ML estimates for real and hypothetical materials (not first-principles results).

## amorphous (TiO2)0.77(CaO)0.23
ML-r²SCAN+rVV10 results
remark: a learned potential made the glass
Young's modulus: 108 GPa

## GdMgB5O10 [P21/c], (100) surface, from the bulk band edges
ML-DFT-r2SCAN results
ionization energy: 7.11 eV

## ZrSiS (001) on a LaOF (001) substrate
ML-r²SCAN+rVV10 results
remark: this method failed a lab check
work of separation: 0.83 J/m²

## Br1 O4 Sb2 Ti1 [No. 64], V_Ti, defect formation energy minimized over growth conditions
ML-r²SCAN with HSE06 band edges results
remark: further charges may be stable
formation energy with Fermi level in mid gap: 2.41 eV

## Cr4 Cu1 S8 Zn1 [No. 165]
ML-DFT-r2SCAN results
shear modulus: 36.6 GPa

## bilayer HfTeS4
ML-r²SCAN+rVV10 results
remark: this method failed a lab check
work of separation: 0.256 J/m²

## B1 F1 O3 Pb2 [No. 150], O_F, defect formation energy minimized over growth conditions
ML-r²SCAN with HSE06 band edges results
remark: further charges may be stable
formation energy with Fermi level in mid gap: 0.32 eV

## amorphous Zr80H20 at 1.947 g/cm³
ML-r²SCAN+rVV10 results
remark: a learned potential made the glass
formation energy: -0.10 eV/atom

## Hf1 N6 Ti6 Zr2 (10-13) surface [No. 162]
ML-r²SCAN+rVV10 results
surface energy: 2.32 J/m2

## Mo alloyed with Mg (T = 850 K)
ML-DFT-r2SCAN results
free energy of segregation to grain boundaries: -0.49 eV

## Al1 Ca1 Ga1 Mg1 [No. 36]
ML-DFT-r2SCAN results
predicted band gap: 0.00 eV

## amorphous W5Se42S53
ML-r²SCAN+rVV10 results
remark: a learned potential made the glass
Young's modulus: 11.2 GPa

## CeHf7O16 [P-1], at 300 K
ML-DFT-r2SCAN results
isotopically pure lattice thermal conductivity: 5.4 W/(m K)

## S6 Sc5 Se2 (100) surface [No. 212]
ML-r²SCAN+rVV10 results
surface energy: 0.59 J/m2

## amorphous Ti0.9Ba0.1O1.9 on monolayer MoS2
ML-r²SCAN with hybrid band edges results
remark: a learned potential made the glass; this method failed a lab check
electron barrier: 0.91 eV

## Ag alloyed with Hg (T = 900 K)
ML-DFT-r2SCAN results
free energy of segregation to grain boundaries: -0.12 eV

## Ag1 Ba1 Se3 Y1 [No. 63], Zr_Y, defect formation energy minimized over growth conditions
ML-r²SCAN+rVV10 with HSE06 band edges results
remark: further charges may be stable
formation energy with Fermi level in mid gap: 0.64 eV

## Bi1 K1 Pb1 Se3 [No. 11], one lead and one potassium atom with their lattice sites swapped, charge: 0
ML-r²SCAN+rVV10 results
energy to exchange two nearby atoms: 0.41 eV

## Ca2 Fe7 Pt12 (10-10) surface [No. 174]
an ML model of the study of adsorption in HSE06 (starting from r²SCAN's structures) results
adsorption energy of H by HSE06: -0.75 eV

## amorphous (HfO2)0.81(Nb2O5)0.095(Al2O3)0.095
ML-DFT-r2SCAN results
remark: a learned potential made the glass
static dielectric constant: 18.4

## Cl3 La3 O6 U1 [No. 176]
ML-DFT-HSE06 results
electronic permittivity: 4.31

## Ca1 Cl2 Mg3 N2 [No. 122]
ML-optB86b-vdW results
predicted band gap: 2.47 eV

## P-3m1 SiTe2(0001) on I41/a CaZnF4(001)
ML-r²SCAN+rVV10 with HSE06 band edges results
remark: this method failed a lab check
electron barrier: 2.59 eV

## Be2(BO3)(OH) [P21]
ML-DFT-r2SCAN results
bulk modulus: 120 GPa